# Values estimated by a neural network for known or invented materials

We ran ML-r2SCAN on intermetallic Rh3InGa4 (I4/mmm) and found that its interband imaginary permittivity ε″ at 3 eV is 13.
We ran ML-r²SCAN+rVV10 on intermetallic Na2Ho5Bi13 (P6/mmm) and found that its interband imaginary permittivity ε″ at 3 eV is 14.
When the copper gallium oxide Cu5GaO4 (P21/m) is calculated with ML-r2SCAN, the interband imaginary permittivity ε″ at 3 eV is 5.2.
We ran ML-r2SCAN on the gallium titanium iridium boride GaTi2IrB (P4/mmm) and found that its interband imaginary permittivity ε″ at 3 eV is 16.
When intermetallic Ti5Al7 (C2/m) is calculated with ML-r2SCAN, the interband imaginary permittivity ε″ at 3 eV is 14.
When intermetallic Mg5MnIr2Au2 (P4/mmm) is calculated with ML-r2SCAN, the interband imaginary permittivity ε″ at 3 eV is 9.
When Sr3SeGe3 (Cmcm) is calculated with ML-r2SCAN, the interband imaginary permittivity ε″ at 3 eV is 10.
We ran ML-r2SCAN on intermetallic Sr3Ni2In3 (C2/m) and found that its interband imaginary permittivity ε″ at 3 eV is 7.4.